Machine-learned estimates follow: all values approximate what the named method would give, and none is a calculation or measurement. Some random noise has been added.

The surrogate HSE06 pairwise binding energy for C substituting for O and Mo substituting for In in adjacent positions in the bixbyite In2O3 lattice (remark: all defects neutral) is 1.9 eV.
Next is the first-neighbour pair formed by an extra Fe atom on the monolayer and the Bi_Se substitutional defect in monolayer MoSe2, where surrogate HSE06 puts the association energy (energy released on pairing, with all species neutral) at 0.40 eV.
[surrogate HSE06] The neutral complex binding energy for the nearest-neighbour configuration of substitutional Cu on the Si site and Be substituting for Ge in SiGe, ordered as zinc blende (the real alloy is random) is 0.92 eV.
The surrogate HSE06 number for the pair binding energy of a vacancy left by a missing O atom paired with Br on the O sublattice at nearest-neighbour distance in GeO2 (P42/mnm) (remark: all defects neutral) is 0.2 eV.
Within surrogate r2SCAN, the interface segregation energy (lowest-energy interface site minus semiconductor bulk site) for Bi on the Si sublattice at the SiGe(110) face beneath a layer of RhSi (remark: an idealized interface) comes to -1.3 eV.
The defect binding energy (pair and separate parts all uncharged, positive means bound) that surrogate HSE06 assigns to a single Nb adatom and an added Cu atom on top of the layer in adjacent positions in the monolayer MoS2 lattice is 2.06 eV.
Note on a single H interstitial at the buried interface of HfGe (FeB type)-covered Si(110) (remark: an idealized interface): dopant segregation energy with surrogate r2SCAN is -0.97 eV.
Entry for Ag(111) on WSi2(001) (molybdenum disilicide structure) with 1.3e15 Cl atoms per square centimetre trapped beneath the film (remark: this method has passed no lab check, and failed one on pairs that react): surrogate r2SCAN+rVV10 work of adhesion (energy per area to part the interface into relaxed surfaces, leaving the impurity where the energy is lower) = 1.9 J/m².
Checked the surrogate HSE06 pair binding energy for monolayer MoSe2 with an adsorbed Sc atom sitting right next to an adsorbed Zr atom (remark: all defects neutral) and got 2.78 eV.
When Al-ended γ-LiAlO2-type LiAlO2(101) covered first with 7.2 Cl atoms per square nanometre and then with In(101) (remark: this method failed a lab check: a work of adhesion's change between two substrates) is treated with surrogate r2SCAN+rVV10, the interfacial work of separation (both surfaces relaxed, impurity retained by the one that binds it more strongly) is 1.49 J/m².
If surrogate r2SCAN is used for an extra Cu atom between lattice sites at the plane of contact between Be (hcp) and Ge(110) (remark: an idealized interface), the resulting best-site segregation energy is -1.7 eV.
The value we adopt for the surrogate HSE06 neutral-state binding energy of Ag at an interstitial site and the vanadium interstitial on neighbouring sites in rhombohedral LaAlO3 is about 0.7 eV.
Within the surrogate HSE06 approximation, the binding energy (separated minus paired, all defects neutral) for Sc substituting for Ga directly beside one N atom in an interstitial position in In0.5Ga0.5As, with In and Ga in alternate (001) planes (the real alloy is mostly random) takes the value about 1.6 eV.
